Estimates, from a fitted model

# ML-estimated photoemission threshold [electron volts]; ML-estimated static dielectric constant; ML-estimated thermal conductivity λ [W/(cm K)]
Br₃C₂H₈N₂Sn | 6.4 6.4 0.0117
CuC3SN4F5 | 7.7 4.10 0.0189
Te0.89S0.11 | 5.3 35.2 0.0129
BaZnSeF | 4.8 12.5 0.0171
Na₃AlO₃ | 4.7 7.7 0.0305
Mg(CdP)₂ | 5.2 24.3 0.0232
Zn₀.₄Ge₁.₆N₂ | 6.2 11.0 0.163
Mg₅Zn₂Te₆S | 6.3 8.2 0.0214
Ba₃WN₄ | 2.8 16.7 0.0216
Rb₄TaAg₂Br₁₁ | 6.2 9.6 0.00321
AlPtC₁₂I₂N₅ | 7.0 4.33 0.0370
Cu1.53Li0.47SnS3 | 5.5 11.2 0.0202
Cs₄SnTeCl₁₂ | 7.1 6.5 0.00412
RbHgC3O3N3 | 7.4 6.3 0.0121
CuSb8Br4O11 | 6.1 15.7 0.0150
As2Se5 | 5.6 11.6 0.0133
SiCl₆NSnBr₃ | 7.7 4.52 0.0072
AlC₂Li₆SeI₃ (#57) | 5.3 8.3 0.0105
SnH₅CCl₃N₂ | 6.8 7.1 0.0109
Rb2HgCl4 | 7.0 7.5 0.0062
Cs₃LiCu₃Cl₁₀ | 6.8 6.4 0.0063
In₁.₀₅Na₀.₈₇Se₂.₁₃ | 5.9 16.3 0.0118
BaSnP₂ | 4.4 16.0 0.0268
MgSiB₃As₅ | 5.3 10.9 0.305
ZrS₁.₆₁Te₀.₃₉ | 6.2 35.4 0.0387
TlTmTe₂ | 4.1 21.9 0.0096
AgH (silver monohydride) | 5.4 16.7 0.0347
BaTiSeF | 3.4 11.9 0.0240
Sr₃P₂ (tristrontium diphosphide) | 3.4 16.3 0.0177
NaNbAs₂ | 4.4 23.1 0.0381
ordered SnTe₀.₅Se₀.₅ | 5.0 51 0.0097